compound  symmetry  case  method  remark  result
magnesium selenide(110) slab  #216  -  ML-DFT (r2SCAN)  -  IP 6.48 eV
amorphous Te34Sb21S31Ag14  -  -  ML-r2SCAN+rVV10  a learned potential made the glass  E 25.2 GPa
BaSn0.5Ge0.5O3/AgTaO3 on BaTiO3(001)  -  -  an ML model of a dielectric-dependent hybrid+SOC  this method failed a lab check  conduction-band offset (AgTaO3 minus BaSn0.5Ge0.5O3) 1.89 eV
BSbS4  #16  -  ML-r2SCAN+rVV10  -  B0 19.5 GPa
Ti2In5/SiGe (001)  -  -  ML-DFT (r2SCAN)  -  interface energy 0.81 J m-2
Al0.625Ga0.375As0.1875Sb0.8125/Hg0.125Cd0.875S on InAs(001)  -  -  ML-HSE06+SOC  this method failed a lab check  conduction-band offset (Hg0.125Cd0.875S minus Al0.625Ga0.375As0.1875Sb0.8125) -1.16 eV
PtCoO2 (0001)/SrZnO2 (001) junction  -  -  ML-r2SCAN+rVV10  this method failed a lab check  work of separation 2.94 J m-2
Zr2Hf3S10(0001) slab  #164  -  ML-r2SCAN+rVV10  -  surface energy 0.14 J m-2
As (01-12) contact to phosphorene monolayer  -  -  ML-r2SCAN+rVV10  -  unrelaxed work of adhesion 0.39 J m-2
amorphous Ti28W4.6O62.7N4.7  -  -  ML-r2SCAN with HSE06's shift  a learned potential made the glass; this method failed a lab check  estimated Tauc gap 3.64 eV
InGa3P4  #121  P on the In site  ML-r2SCAN with HSE06 band edges  further charges may be stable  E(0/+) - E_VBM 1.23 eV
interface between Sn (100) and Sr-ended SrHfO3 (101)  -  -  ML-r2SCAN+rVV10  this method failed a lab check  work of separation 0.74 J m-2
TiAlScO5  #4  -  ML-DFT (r2SCAN)  -  ΔHf -3.46 eV/atom
Ru2Ni3Ca2Sr4O17  #149  -  ML-PBEsol+U  -  optical dielectric constant 9.0
Mn2PdTe6  P-31m  -  ML-r2SCAN+rVV10  -  G-modulus 17.2 GPa
Pt3Ag on amorphous ZrO2  -  -  ML-DFT (r2SCAN)  a learned potential made the glass; this method failed a lab check  effective gate work function φm,eff 4.76 eV
AlAs/Al0.3125Ga0.6875Sb on GaAs(001)  -  -  ML-HSE06+SOC  this method failed a lab check  conduction-band offset (Al0.3125Ga0.6875Sb minus AlAs) 0.05 eV
a-Al0.8B0.2O1.29N0.14 gate dielectric on GaN  -  -  ML-r2SCAN with hybrid band edges  a learned potential made the glass; this method failed a lab check  conduction-band offset (Al0.8B0.2O1.29N0.14 minus GaN) 2.89 eV
Cu2HfO4  P42/ncm  -  ML-DFT (r2SCAN)  -  hole effective mass 3.7 m_0
rhenium  #194  isolated Ag impurity  ML-DFT (r2SCAN)  -  solution energy relative to the elemental solute 1.84 eV
PtTbO3Br  #176  -  ML-r2SCANh  -  optical dielectric constant 4.78
YC2/c-BN (110)  -  -  ML-r2SCAN with HSE06 band edges  this method failed a lab check  φBn 2.17 eV
In (101) contact to SnS monolayer  -  -  ML-r2SCAN+rVV10  -  unrelaxed work of adhesion 0.50 J m-2
InN (10-10)/CaCd2As2 (0001) stack, fit 2  -  -  ML-r2SCAN+rVV10 with HSE06 band edges  -  valence-band offset (InN minus CaCd2As2) -1.04 eV
amorphous Te-Se-Ge (32 at.% Se and 21 at.% Ge, balance Te)  -  -  ML-r2SCAN with HSE06's shift  a learned potential made the glass; this method failed a lab check  estimated Tauc gap 0.91 eV
TiScNaSe4  #74  -  ML-r2SCAN+rVV10  -  effective mass of electrons 0.73 m_0
LiAuTe2  P4/nmm  -  ML-r2SCAN+rVV10  -  G-modulus 13.7 GPa
NbMnBa2S6(111) slab  #225  -  ML-DFT-PBEsol  -  electron work function 4.23 eV
Pb2Sr  #63  -  ML-DFT (r2SCAN)  -  plasma frequency 4.36 eV
BiKSe2  #166  Bi on the K site  ML-r2SCAN+rVV10 with HSE06 band edges  further charges may be stable  E(0/+) - E_VBM 1.73 eV
Os7Si8  R3  -  ML-DFT (r2SCAN)  -  estimated band gap 0.32 eV
LaRh3Si7  R-3c  -  ML-DFT (r2SCAN)  -  B0 163 GPa